Learned estimates of DFT results for possibly hypothetical materials (not calculations).

amorphous (SiO2)0.889(P2O5)0.056(Al2O3)0.056 by ML-r2SCAN+rVV10 (remark: a learned potential made the glass) => mean bond distance 1.62 Å
amorphous (SnO2)0.837(Al2O3)0.087(Ga2O3)0.076 by ML-r2SCAN+rVV10 (remark: a learned potential made the glass) => mean bond distance 2.02 Å
glassy Ti0.62Nb0.38O2.19 by ML-r2SCAN+rVV10 (remark: a learned potential made the glass) => mean bond distance 1.95 Å
amorphous Ta67B28P5 by ML-r2SCAN (remark: a learned potential made the glass) => mean bond distance 2.74 Å
amorphous Sn74Ga20Zn6 oxide by ML-r2SCAN+rVV10 (remark: a learned potential made the glass) => mean bond distance 2.04 Å
amorphous Si0.73La0.27O1.475N0.26 by ML-r2SCAN+rVV10 (remark: a learned potential made the glass) => mean bond distance 2.00 Å
amorphous W3Te16Se81 (at.%) by ML-r2SCAN+rVV10 (remark: a learned potential made the glass) => mean bond distance 2.45 Å
amorphous In27Te24Se49 (at.%) by ML-r2SCAN+rVV10 (remark: a learned potential made the glass) => mean bond distance 2.70 Å
amorphous (Lu2O3)0.399(SrO)0.601 by ML-r2SCAN+rVV10 (remark: a learned potential made the glass) => mean bond distance 2.35 Å
amorphous Ti33Sb27Te28Se12 (at.%) by ML-r2SCAN+rVV10 (remark: a learned potential made the glass) => mean bond distance 2.70 Å
amorphous Co72Zr14Fe7B7 (at.%) by ML-r2SCAN (remark: a learned potential made the glass) => mean bond distance 2.58 Å
amorphous Si71C15N14 (at.%, mass density 2.249 g cm⁻³) by ML-r2SCAN+rVV10 (remark: a learned potential made the glass) => mean bond distance 2.11 Å
amorphous Sb37P10Te35Se18 (at.%) by ML-r2SCAN+rVV10 (remark: a learned potential made the glass) => mean bond distance 2.76 Å
amorphous Fe84Na16 oxide by ML-r2SCAN+rVV10 (remark: a learned potential made the glass) => mean bond distance 2.10 Å
amorphous (SiO2)0.784(B2O3)0.136(CaO)0.08 by ML-r2SCAN+rVV10 (remark: a learned potential made the glass) => mean bond distance 1.65 Å
amorphous Ba81Mg19 oxide by ML-r2SCAN+rVV10 (remark: a learned potential made the glass) => mean bond distance 2.60 Å
amorphous Ni (mass density 3.289 g cm⁻³) by ML-r2SCAN+rVV10 (remark: a learned potential made the glass) => mean bond distance 2.11 Å
amorphous (Ga2O3)0.425(ZnO)0.373(B2O3)0.067(SiO2)0.134 by ML-r2SCAN+rVV10 (remark: a learned potential made the glass) => mean bond distance 1.86 Å
amorphous Si91H9 at 2.639 g/cm³ by ML-r2SCAN+rVV10 (remark: a learned potential made the glass) => mean bond distance 2.30 Å
amorphous Zr61La26Sc13 oxide by ML-r2SCAN+rVV10 (remark: a learned potential made the glass) => mean bond distance 2.23 Å
amorphous (ZrO2)0.837(Y2O3)0.163 by ML-r2SCAN+rVV10 (remark: a learned potential made the glass) => mean bond distance 2.18 Å
amorphous Ge3As13Te84 (at.%) by ML-r2SCAN+rVV10 (remark: a learned potential made the glass) => mean bond distance 2.77 Å
amorphous (In2O3)0.407(Al2O3)0.319(WO3)0.23(Ga2O3)0.044 by ML-r2SCAN+rVV10 (remark: a learned potential made the glass) => mean bond distance 1.99 Å
amorphous (HfO2)0.708(ZrO2)0.169(La2O3)0.079(Al2O3)0.045 by ML-r2SCAN+rVV10 (remark: a learned potential made the glass) => mean bond distance 2.16 Å